Machine-learning estimates, not calculations

At the estimated r2SCAN+rVV10 level, the hexagonal AuSn (10-10)/orthorhombic InPO4 (010) interface (remark: this method failed a lab check: work of separation) shows a W_sep of 0.8 J m-2.
At the estimated r2SCAN+rVV10 level, Pnma PtGe(011) on Fm-3m NiSi2(110) shows a W_sep of 1.7 J m-2.